Compound; Symmetry; System; Theory; Remark; Result
C8H16Ba2O14; P-1; -; ML-HSE06 hybrid DFT; -; ε_inf 2.5
CsMn4As3; P4/mmm, #123; T = 300 K; ML-r2SCAN meta-GGA; -; isotopically pure κph 3.2 W m⁻¹ K⁻¹
AgCuIn2Te4; I-4; neutral Te vacancy, Te-rich; ML-r²SCAN+rVV10; -; defect formation enthalpy ΔHf 2.1 eV
NaSbO3/K0.5Ag0.5TaO3 on PbSnO3(001); -; -; an ML model of a dielectric-dependent hybrid + spin-orbit coupling; this method failed a lab check; VBO (NaSbO3 − K0.5Ag0.5TaO3) -0.5 eV
Dy2CaGe2; P4/mbm, #127; -; ML-r2SCAN meta-GGA; -; intrinsic resistivity at 300 K 59 μΩ cm
C6H8N4O4; Cc; -; ML-HSE06 hybrid DFT; -; ε_inf 2.7
LiPaUO6; P321, #150; Li vacancy defect; ML-r²SCAN with HSE06 band edges; further charges may be stable; trap level Et − Ev (+1/0) 0.7 eV
RbZn2Pd2BrF9; P4/mbm, #127; -; ML-r2SCAN meta-GGA; -; bulk modulus B0 69 GPa
Cs4Au3As; Pmm2, #25; -; ML-r2SCAN meta-GGA; -; formation enthalpy -0.4 eV per atom
crystalline MoPd on a-HfO2, with 4.5 interfacial O atoms per nm²; -; -; ML-r2SCAN meta-GGA; "a learned potential made the glass; this method failed a lab check"; effective work function 4.9 eV
S8H8Br2N2; P-6m2, #187; -; ML-r²SCAN+rVV10; -; hole effective mass mh* 2.8 m₀
Ba2PdSe; R-3m, #166; T = 300 K; ML-r²SCAN+rVV10; -; isotopically pure κph 2.3 W m⁻¹ K⁻¹
amorphous ZnO-ZrO2-HfO2 (molar ratio 66:21:13); -; -; ML-r2SCAN meta-GGA; a learned potential made the glass; low-frequency dielectric constant 17
film of bcc Na(110) on cubic SrTiO3(100); -; -; ML-r²SCAN+rVV10; this method failed a lab check; work of separation 1.3 J m-2
C16Nb10; P21/c, #14; -; ML-r²SCAN+rVV10; -; bulk modulus B0 286 GPa
MnPd12Ag3; P4/mmm; -; ML-r2SCAN meta-GGA; -; formation enthalpy -0.1 eV per atom
Pnma Sb2S3(100) on I-42d AgInTe2(101); -; -; ML-r²SCAN+rVV10 with HSE06 band edges; -; VBO (Sb2S3 − AgInTe2) -0.9 eV
Mg3Sb2O8; R-3m, #166; (10-11)-oriented surface; ML-r2SCAN meta-GGA; -; ionization potential (IP) 6.7 eV
amorphous HfO2-Al2O3-SnO2 (molar ratio 42.4:21.2:36.4); -; -; ML-r²SCAN with HSE06's shift; "a learned potential made the glass; this method failed a lab check"; estimated Tauc band gap 4.1 eV
Sb(0001)–monolayer SnS2 interface; -; -; ML-r²SCAN+rVV10; -; ideal work of separation (unrelaxed) 0.3 J m-2
LiZnPtO4·H2O; Pna21, #33; (110)-oriented surface; ML-r2SCAN meta-GGA; -; surface energy σ 0.7 J m-2
amorphous SrO0.93N0.05; -; -; ML-r2SCAN meta-GGA; a learned potential made the glass; low-frequency dielectric constant 14
Rb4MgCr2GeBi2O14; P21/c, #14; -; ML-r²SCAN+U; -; formation enthalpy -2.0 eV per atom
film of tetragonal TiSb2(110) on bcc Ta(110); -; -; ML-r²SCAN+rVV10; this method failed a lab check; work of separation 3.3 J m-2